Estimated by a model fitted to DFT

According to ML-r2SCAN+rVV10, rhombohedral Ba2NF(10-14) on top of cubic CdS(110) has a work of separation of 0.92 J/m².
At the ML-r2SCAN+rVV10 level, the Pb(111)–LaGaO3(010) (orthorhombic perovskite structure) interface (remark: this method failed a lab check: a work of adhesion's change between two substrates) shows a work of separation of 1.25 J/m².
At the ML-r2SCAN+rVV10 level, hexagonal Pd2Si(11-21) on top of fcc Th(100) shows a work of separation of 3.01 J/m².
At the ML-r2SCAN+rVV10 level, fcc Au(110) on top of pyrochlore Bi2Ru2O7(100) shows a work of separation of 1.32 J/m².
At the ML-r2SCAN+rVV10 level, zinc-blende BeTe(100) on top of cubic ZnGa2O4(110) shows a work of separation of 1.78 J/m².
At the ML-r2SCAN+rVV10 level, defect chalcopyrite ZnAl2Se4(100) on top of tetragonal Bi2OS2(001) shows a work of separation of 0.22 J/m².
According to ML-r2SCAN+rVV10, rhombohedral Bi3Se4(0001) on top of hexagonal YCu5(0001) has a work of separation of 2.02 J/m².
At the ML-r2SCAN+rVV10 level, hexagonal Pt2B(10-10) on top of CsCl-type TmTl(111) shows a work of separation of 3.16 J/m².
At the ML-r2SCAN+rVV10 level, cubic TiIr3(100) on top of orthorhombic PbBr2(001) (remark: this method failed a lab check: work of separation) shows a work of separation of 1.47 J/m².
According to ML-r2SCAN+rVV10, orthorhombic NiGe(001) on top of rhombohedral Sb(0001) has a work of separation of 0.92 J/m².
According to ML-r2SCAN+rVV10, I41/amd Sn(100) on P-43m Cu3TaTe4(110) (remark: this method failed a lab check: work of separation) has a work of separation of 0.69 J/m².
According to ML-r2SCAN+rVV10, tetragonal Ni3P(110) on top of chalcopyrite CuAlTe2(001) (remark: this method failed a lab check: work of separation) has a work of separation of 0.63 J/m².
At the ML-r2SCAN+rVV10 level, orthorhombic Cu2SnTe3(101) on top of hexagonal MoTe2(0001) (remark: this method failed a lab check: work of separation) shows a work of separation of 0.38 J/m².
According to ML-r2SCAN+rVV10, bcc W(110) on top of rock-salt NdSb(100) has a work of separation of 2.44 J/m².
At the ML-r2SCAN+rVV10 level, tetragonal TiAlN2(001) [rock salt (100)] on top of cubic RuAl(100) shows a work of separation of 6.25 J/m².
According to ML-r2SCAN+rVV10, Pm-3m LaMg(100) on P42/mnm MgH2(100) (remark: this method failed a lab check: work of separation) has a work of separation of 1.21 J/m².
At the ML-r2SCAN+rVV10 level, body-centered tetragonal In(110) on top of cubic PbS(110) (remark: this method failed a lab check: work of separation) shows a work of separation of 0.63 J/m².
According to ML-r2SCAN+rVV10, Fm-3m AcH2(111) on P-3m1 Ta2C(01-11) has a work of separation of 1.86 J/m².
At the ML-r2SCAN+rVV10 level, Pnma Co2Si(100) on Fm-3m NbC(100) shows a work of separation of 4.22 J/m².
According to ML-r2SCAN+rVV10, I4/mmm VNi3(001) on P42/mnm SnO2(101) (remark: this method failed a lab check: work of separation) has a work of separation of 3.65 J/m².
According to ML-r2SCAN+rVV10, the Au(111)–TaB(101) (CrB structure) interface (remark: this method has passed no lab check, and failed one on pairs that react) has a work of separation of 2.88 J/m².
At the ML-r2SCAN+rVV10 level, hexagonal AlB2(0001) on top of cubic FeCo(110) shows a work of separation of 4.35 J/m².
At the ML-r2SCAN+rVV10 level, cubic ScAl3(100) on top of hexagonal Hf(10-11) shows a work of separation of 3.74 J/m².
According to ML-r2SCAN+rVV10, P-3m1 Zr5Te6(10-11) on I-4 ZnIn2Te4(100) (remark: this method failed a lab check: work of separation) has a work of separation of 0.76 J/m².
According to ML-r2SCAN+rVV10, TaN(11-20) [P-6m2] on top of hexagonal MoC(11-20) has a work of separation of 7.23 J/m².
At the ML-r2SCAN+rVV10 level, bcc Mo(100) on top of zinc-blende AlSb(110) (remark: this method failed a lab check: work of separation) shows a work of separation of 3.01 J/m².
At the ML-r2SCAN+rVV10 level, δ-Ni2Si(100) on top of body-centered tetragonal In(110) shows a work of separation of 2.55 J/m².
At the ML-r2SCAN+rVV10 level, rhombohedral MoB2(01-12) on top of α-Po(100) shows a work of separation of 1.59 J/m².
At the ML-r2SCAN+rVV10 level, monoclinic CuAl(11-2) on top of orthorhombic FeAl6(100) shows a work of separation of 2.73 J/m².
According to ML-r2SCAN+rVV10, cubic ZrOS(110) on top of orthorhombic Sr2Nb2O7(010) has a work of separation of 1.29 J/m².
At the ML-r2SCAN+rVV10 level, orthorhombic RuB2(110) on top of cubic Ge(111) (remark: this method failed a lab check: work of separation) shows a work of separation of 2.2 J/m².
At the ML-r2SCAN+rVV10 level, L12 NbIr3(110) on top of perovskite KMgH3(100) (remark: this method failed a lab check: work of separation) shows a work of separation of 1.12 J/m².